Estimates, from a fitted model

Columns: ML-estimated volume per atom [Å^3]; ML-estimated bulk modulus [GPa]; ML-estimated thermal conductivity [W/(m K)]; ML-estimated T_m [K]
NaCrCoF6: 12.44 61 2.5 1200
Ge3Pr2Sc2: 23.2 77 1.7 1800
Zr6Sb2Pd (P-62m): 21.8 115 12 2100
Fe7O3: 11.02 135 10 1400
CsHgO3Sb (#14): 21.5 28.5 0.75 880
Bi5CuLa5O7Ti2: 21.0 76 4.6 1600
As5FeH8O5: 13.01 20.0 1.9 500
AgEu8Tl10: 30.2 35.2 11 1000
AlLi2OSe2: 18.10 41.5 2.2 1200
H3I2O2PtV3: 15.84 40.9 2.4 1100
CdHoSn: 25.0 63 8 1500
NaLi2H4S1.7Mo0.3NO8: 10.85 26.8 1.4 650
C6FeN6Na2Ni: 14.86 37.7 2.9 770
Cs2Se4W: 37.1 12.1 0.74 940
Co3Ge2S1.8Se0.2: 13.91 117 2.6 1200
PdAu0.25Na0.75: 17.41 85 90 1100
CsNaO (P4/nmm): 21.6 28.6 1.2 890
Cs3Tb2Cl9: 32.4 18.1 0.69 1100
Nb2Ni4Pb4Si2Ta5: 17.42 146 7.5 1500
Hf2LiO12P3 (#14): 13.25 95 3.6 1700
H2NaO5PZn: 10.62 47.7 1.5 900
Cd13Ir3: 21.4 82 19 980
Li3Si: 15.86 30.9 8 1000
Rb2HfW3O12: 14.94 77 1.8 1500